Neural-network predictions for real and hypothetical materials

| Crystal | Symmetry | System | Theory | Ionization energy [eV] |
|---|---|---|---|---|
| Cd2VMg3Ca6O16 (102) surface | I-4 | from the bulk band edges | ML-r²SCAN+U | 5.23 |
| Sc2Si3O9 (001) surface | P-1 | from the bulk band edges | ML-hybrid DFT (HSE06) | 8.78 |
| CH3O4PZn (10-14) surface | R-3 | from the bulk band edges | ML-DFT (r2SCAN) | 7.46 |
| BRhO3 (01-12) surface | R-3 | from the bulk band edges | ML-DFT (r2SCAN) | 6.10 |
| MgBiCsSe3 (010) surface | Cmcm | from the bulk band edges | ML-DFT (r2SCAN) | 3.36 |
| LaSbTe (010) surface | Pnma | from the bulk band edges | ML-r²SCAN+rVV10 | 4.49 |
| Zr2N2Se (0001) surface | P-3m1 | from the bulk band edges | ML-hybrid DFT (HSE06) | 6.41 |
| Na4TeO5 (-111) surface | P-1 | from the bulk band edges | ML-DFT (r2SCAN) | 5.31 |
| Sn3Zn2O8 (21-30) surface | P63mc | from the bulk band edges | ML-hybrid DFT (HSE06) | 7.95 |
| Cd3Zn2Ge6Se16S4 (10-1) surface | Cc | from the bulk band edges | ML-hybrid DFT (HSE06) | 6.41 |
| Mg2Ba3Si2N6 (110) surface | C2/c | from the bulk band edges | ML-hybrid DFT (HSE06) | 2.51 |
| Y3AsO6 (100) surface | Cmc21 | from the bulk band edges | ML-DFT (r2SCAN) | 4.47 |
| LaNpCl6 | P-6 | (11-20) surface, from the bulk band edges | ML-r²SCAN+rVV10 | 6.20 |
| SrGeOS2 (011) surface | P212121 | from the bulk band edges | ML-hybrid DFT (HSE06) | 6.29 |
| GaGe2BiO7 | R-3m | (10-14) surface, from the bulk band edges | ML-DFT (r2SCAN) | 7.27 |
| ZnBe2MgS4 (102) surface | I-42m | from the bulk band edges | ML-r²SCAN+rVV10 | 6.50 |